Within an ML model of a dielectric-dependent hybrid+SOC, the interface of KNbO$_{3}$ with Y$_{0.5}$Bi$_{0.5}$Sc$_{0.25}$In$_{0.75}$O$_{3}$ on a (001) Ca$_{0.5}$Pb$_{0.5}$HfO$_{3}$ substrate (remark: this method failed a lab check) is found to have a conduction band offset (second layer relative to the first layer) of 2.0 eV.
Within an ML model of a dielectric-dependent hybrid+SOC, the interface of β-In$_{0.5}$Al$_{1.5}$O$_{3}$ with β-AlGa$_{0.75}$In$_{0.25}$O$_{3}$ on a (010) β-Al$_{0.25}$Ga$_{1.75}$O$_{3}$ substrate (remark: this method failed a lab check) is found to have a conduction band offset (second layer relative to the first layer) of -0.2 eV.
the interface of β-Ga$_{1.5}$In$_{0.5}$O$_{3}$ with β-Ga$_{1.25}$Al$_{0.75}$O$_{3}$ on a (001) β-AlGaO$_{3}$ substrate was studied in an ML model of a dielectric-dependent hybrid+SOC (remark: this method failed a lab check), where its conduction band offset (second layer relative to the first layer) equals 1.1 eV.
β-Al0.25In0.25Ga1.5O3/β-AlGaO3 on β-In2O3(−201) was studied in an ML model of a dielectric-dependent hybrid+SOC (remark: this method failed a lab check), where its conduction band offset (second layer relative to the first layer) equals 0.6 eV.
K0.5Ag0.5TaO3/BaTiO3 on Sr0.5Pb0.5SnO3(001) was studied in an ML model of a dielectric-dependent hybrid+SOC (remark: this method failed a lab check), where its conduction band offset (second layer relative to the first layer) equals -0.3 eV.
Within an ML model of a dielectric-dependent hybrid+SOC, the interface of β-Ga$_{1.75}$In$_{0.25}$O$_{3}$ with β-AlGa$_{0.75}$In$_{0.25}$O$_{3}$ on a ($\bar{2}$01) β-Al$_{1.25}$In$_{0.5}$Ga$_{0.25}$O$_{3}$ substrate (remark: this method failed a lab check) is found to have a conduction band offset (second layer relative to the first layer) of 0.6 eV.
Within an ML model of a dielectric-dependent hybrid+SOC, Ba0.5Pb0.5TiO3/YScO3 on NaTa0.25Nb0.75O3(001) (remark: this method failed a lab check) is found to have a conduction band offset (second layer relative to the first layer) of 3.4 eV.
the interface of LaAlO$_{3}$ with K$_{0.5}$Ag$_{0.5}$Nb$_{0.75}$Sb$_{0.25}$O$_{3}$ on a (001) KTaO$_{3}$ substrate was studied in an ML model of a dielectric-dependent hybrid+SOC (remark: this method failed a lab check), where its conduction band offset (second layer relative to the first layer) equals -2.2 eV.
Within an ML model of a dielectric-dependent hybrid+SOC, CaSnO3/AgSbO3 on LSAT(001) (remark: this method failed a lab check) is found to have a conduction band offset (second layer relative to the first layer) of -2.9 eV.
Within an ML model of a dielectric-dependent hybrid+SOC, LaAl0.5Y0.5O3/Ba0.5Sr0.5Hf0.25Ti0.75O3 on LaAlO3(001) (remark: this method failed a lab check) is found to have a conduction band offset (second layer relative to the first layer) of -3.1 eV.
β-AlGaO3/β-Al1.5In0.25Ga0.25O3 on β-Al0.75Ga1.25O3(001) was studied in an ML model of a dielectric-dependent hybrid+SOC (remark: this method failed a lab check), where its conduction band offset (second layer relative to the first layer) equals -0.1 eV.
Within an ML model of a dielectric-dependent hybrid+SOC, the interface of BaGe$_{0.5}$Hf$_{0.5}$O$_{3}$ with PbTi$_{0.75}$Zr$_{0.25}$O$_{3}$ on a (001) YInO$_{3}$ substrate (remark: this method failed a lab check) is found to have a conduction band offset (second layer relative to the first layer) of -2.6 eV.
the interface of Y$_{0.5}$La$_{0.5}$LuO$_{3}$ with La$_{0.5}$Bi$_{0.5}$In$_{0.5}$Lu$_{0.5}$O$_{3}$ on a (001) LaInO$_{3}$ substrate was studied in an ML model of a dielectric-dependent hybrid+SOC (remark: this method failed a lab check), where its conduction band offset (second layer relative to the first layer) equals -2.0 eV.
β-Al1.25In0.25Ga0.5O3/β-Al0.75In0.25GaO3 on β-Ga2Se3(001) was studied in an ML model of a dielectric-dependent hybrid+SOC (remark: this method failed a lab check), where its conduction band offset (second layer relative to the first layer) equals -0.2 eV.
Within an ML model of a dielectric-dependent hybrid+SOC, the interface of β-Ga$_{0.75}$Al$_{1.25}$O$_{3}$ with β-Al$_{1.25}$In$_{0.5}$Ga$_{0.25}$O$_{3}$ on a (010) β-Al$_{0.5}$Ga$_{1.5}$O$_{3}$ substrate (remark: this method failed a lab check) is found to have a conduction band offset (second layer relative to the first layer) of -1.0 eV.
Within an ML model of a dielectric-dependent hybrid+SOC, the interface of β-Al$_{0.5}$In$_{0.25}$Ga$_{1.25}$O$_{3}$ with β-AlGaO$_{3}$ on a ($\bar{2}$01) β-Al$_{0.25}$In$_{0.5}$Ga$_{1.25}$O$_{3}$ substrate (remark: this method failed a lab check) is found to have a conduction band offset (second layer relative to the first layer) of 0.4 eV.
Within an ML model of a dielectric-dependent hybrid+SOC, the interface of PbGe$_{0.5}$Ti$_{0.5}$O$_{3}$ with SrSnO$_{3}$ on a (001) CaZr$_{0.75}$Ge$_{0.25}$O$_{3}$ substrate (remark: this method failed a lab check) is found to have a conduction band offset (second layer relative to the first layer) of -0.1 eV.
Within an ML model of a dielectric-dependent hybrid+SOC, the interface of CaSnO$_{3}$ with SrTi$_{0.75}$Hf$_{0.25}$O$_{3}$ on a (001) BaTiO$_{3}$ substrate (remark: this method failed a lab check) is found to have a conduction band offset (second layer relative to the first layer) of -0.3 eV.
Within an ML model of a dielectric-dependent hybrid+SOC, K0.5Ag0.5NbO3/LaGa0.5In0.5O3 on YScO3(001) (remark: this method failed a lab check) is found to have a conduction band offset (second layer relative to the first layer) of 2.3 eV.
Within an ML model of a dielectric-dependent hybrid+SOC, β-In0.5Ga1.5O3/β-Al1.5In0.25Ga0.25O3 on β-Al1.5In0.5O3(−201) (remark: this method failed a lab check) is found to have a conduction band offset (second layer relative to the first layer) of 1.1 eV.
the interface of β-Al$_{0.75}$In$_{0.5}$Ga$_{0.75}$O$_{3}$ with β-Al$_{1.25}$In$_{0.25}$Ga$_{0.5}$O$_{3}$ on a (010) β-Ga$_{2}$O$_{3}$ substrate was studied in an ML model of a dielectric-dependent hybrid+SOC (remark: this method failed a lab check), where its conduction band offset (second layer relative to the first layer) equals 0.8 eV.
Within an ML model of a dielectric-dependent hybrid+SOC, the interface of Bi$_{0.5}$Y$_{0.5}$ScO$_{3}$ with SrZrO$_{3}$ on a (001) PbHfO$_{3}$ substrate (remark: this method failed a lab check) is found to have a conduction band offset (second layer relative to the first layer) of 0.7 eV.
Within an ML model of a dielectric-dependent hybrid+SOC, the interface of β-Al$_{0.25}$In$_{0.25}$Ga$_{1.5}$O$_{3}$ with β-Al$_{1.5}$In$_{0.25}$Ga$_{0.25}$O$_{3}$ on a (010) β-Al$_{0.5}$Ga$_{1.5}$O$_{3}$ substrate (remark: this method failed a lab check) is found to have a conduction band offset (second layer relative to the first layer) of 1.0 eV.
the interface of β-Ga$_{1.75}$Al$_{0.25}$O$_{3}$ with β-Ga$_{2}$O$_{3}$ on a (010) β-Al$_{0.5}$In$_{0.25}$Ga$_{1.25}$O$_{3}$ substrate was studied in an ML model of a dielectric-dependent hybrid+SOC (remark: this method failed a lab check), where its conduction band offset (second layer relative to the first layer) equals -0.2 eV.
Within an ML model of a dielectric-dependent hybrid+SOC, the interface of BiScO$_{3}$ with PbHfO$_{3}$ on a (001) HoScO$_{3}$ substrate (remark: this method failed a lab check) is found to have a conduction band offset (second layer relative to the first layer) of -0.4 eV.
Within an ML model of a dielectric-dependent hybrid+SOC, the interface of Sr$_{0.5}$Pb$_{0.5}$Zr$_{0.75}$Hf$_{0.25}$O$_{3}$ with BaTiO$_{3}$ on a (001) KNbO$_{3}$ substrate (remark: this method failed a lab check) is found to have a conduction band offset (second layer relative to the first layer) of -1.4 eV.
the interface of Pb$_{0.5}$Sr$_{0.5}$SnO$_{3}$ with BiScO$_{3}$ on a (001) KTaO$_{3}$ substrate was studied in an ML model of a dielectric-dependent hybrid+SOC (remark: this method failed a lab check), where its conduction band offset (second layer relative to the first layer) equals 0.5 eV.
the interface of Ba$_{0.5}$Sr$_{0.5}$Hf$_{0.75}$Ti$_{0.25}$O$_{3}$ with YLu$_{0.5}$Sc$_{0.5}$O$_{3}$ on a (001) SrHf$_{0.5}$Sn$_{0.5}$O$_{3}$ substrate was studied in an ML model of a dielectric-dependent hybrid+SOC (remark: this method failed a lab check), where its conduction band offset (second layer relative to the first layer) equals 2.4 eV.
Within an ML model of a dielectric-dependent hybrid+SOC, the interface of Ag$_{0.5}$K$_{0.5}$TaO$_{3}$ with PbTiO$_{3}$ on a (001) NdScO$_{3}$ substrate (remark: this method failed a lab check) is found to have a conduction band offset (second layer relative to the first layer) of -0.3 eV.
the interface of Ca$_{0.5}$Ba$_{0.5}$TiO$_{3}$ with NaSbO$_{3}$ on a (001) SrTiO$_{3}$ substrate was studied in an ML model of a dielectric-dependent hybrid+SOC (remark: this method failed a lab check), where its conduction band offset (second layer relative to the first layer) equals -1.1 eV.
the interface of Ba$_{0.5}$Sr$_{0.5}$Zr$_{0.25}$Ti$_{0.75}$O$_{3}$ with AgSb$_{0.75}$Nb$_{0.25}$O$_{3}$ on a (001) SrTiO$_{3}$ substrate was studied in an ML model of a dielectric-dependent hybrid+SOC (remark: this method failed a lab check), where its conduction band offset (second layer relative to the first layer) equals -1.0 eV.
Within an ML model of a dielectric-dependent hybrid+SOC, Ca0.5Pb0.5Zr0.75Ti0.25O3/LaSc0.75Y0.25O3 on KTaO3(001) (remark: this method failed a lab check) is found to have a conduction band offset (second layer relative to the first layer) of 1.9 eV.